These calculated values have been blurred a little, so none is exact.

The shift of the band offsets (Si less Si0.75Ge0.25) for N substituting for Ge or Si at the Si/Si0.75Ge0.25(001) interface (0.83 x 10^14 cm^-2) (remark: another sort of site lies lower; the alloy is an ordered stand-in; a nearly equal site gives another shift), according to approximate r2SCAN, is about 0.0 eV.
The approximate HSE06 prediction for the shift of the band offsets (InAs less GaSb) of B replacing Ga at the interface between InAs and the GaSb(001) substrate (1.33 x 10^14 cm^-2) is 0.02 eV.
Density functional theory with approximate r2SCAN puts the shift of the band offsets (In0.5Al0.5As less InP) for interfacial B occupying Al or In lattice sites in the In0.5Al0.5As/InP(001) heterostructure (0.72 x 10^14 cm^-2) at about 0.00 eV.
With approximate r2SCAN, the shift of the band offsets (Al0.25Ga0.75As less GaAs) for P replacing As at the interface between Al0.25Ga0.75As and the GaAs(001) substrate (0.78 x 10^14 cm^-2) is -0.02 eV.
The shift of the band offsets (Al0.25Ga0.75As less GaAs) for N replacing As at the interface between Al0.25Ga0.75As and the GaAs(001) substrate (0.78 x 10^14 cm^-2), according to approximate r2SCAN, is 0.0 eV.
The approximate HSE06 shift of the band offsets (Al0.25Ga0.75As less GaAs) for N replacing As at the interface between Al0.25Ga0.75As and the GaAs(001) substrate (1.56 x 10^14 cm^-2) is 0.05 eV.
System: P replacing As at the interface between In0.25Ga0.75As and the GaAs(001) substrate (1.56 x 10^14 cm^-2); functional: approximate HSE06; shift of the band offsets (In0.25Ga0.75As less GaAs): about -0.02 eV.
Approximate r2SCAN predicts the shift of the band offsets (InAs less GaSb) for B replacing Ga at the interface between InAs and the GaSb(001) substrate (0.66 x 10^14 cm^-2) to be about -0.01 eV.
For a system consisting of interfacial Sb occupying As or P lattice sites in the In0.5Al0.5As/InP(001) heterostructure (1.43 x 10^14 cm^-2), the approximate r2SCAN shift of the band offsets (In0.5Al0.5As less InP) is about -0.01 eV.
Based on approximate r2SCAN, the shift of the band offsets (GaAs less Ge) for Sn substituting for Ge at the interface between GaAs and the Ge(110) substrate (1.46 x 10^14 cm^-2) is estimated at about -0.01 eV.
